Learned estimates of DFT results for real and hypothetical materials (not first-principles results).

Ba<sub>3</sub>Ag/SiO<sub>2</sub> | ML-r²SCAN (remark: a learned potential made the glass; this method failed a lab check) | EWF 2.82 eV
crystalline W3Zr on amorphous ZrO2 with 7 O/nm² between them | ML-r²SCAN (remark: a learned potential made the glass; this method failed a lab check) | EWF 3.92 eV
Nb<sub>8</sub>Sn<sub>10</sub>BTe<sub>10</sub>Mo [#8] | ML-r2SCAN+rVV10 | plasma energy ħω_p 1.39 eV
intermetallic Al<sub>2</sub>InGa<sub>6</sub>Ir<sub>6</sub> [#146] | ML-r2SCAN, quasi-harmonic to first order | mean linear thermal expansion coefficient at 300 K from r2SCAN 8.0 ×10⁻⁶ K⁻¹